Machine-learning estimates for real and hypothetical materials

Lu2HfO4Se (R-3m) | ML-DFT-r2SCAN | vibrational free energy (100 K): 52 meV/atom
Cs2ZnTe2 (Ibam) | ML-r2SCAN with spin–orbit coupling | conduction spin splitting: 0 meV
Pm-3m TlBr(100) on I-42d FeGaS2(110) | ML-r2SCAN+rVV10 with HSE06 band edges | conduction offset (film less substrate): -0.6 eV
Nb4RuS (P4/mcc) | ML-DFT-r2SCAN | universal anisotropy index: 0.23
K21Ge3Sb9P22 (R3m) | ML-r2SCAN+rVV10 shifted to the HSE06 gap | estimated onset above band gap: 0.11 eV
Nb4O5 (100)/K3P (0001) | ML-r2SCAN+rVV10 with HSE06 band edges (remark: this method failed a lab check) | hole barrier: 0.9 eV
BaAu4S6 (P-6m2) | ML-DFT-r2SCAN | interband ε2 (0.5 eV): 12
Mn3Al16Cu4Mo9 (Cm) | ML-DFT-r2SCAN | elastic constant (C44): 94 GPa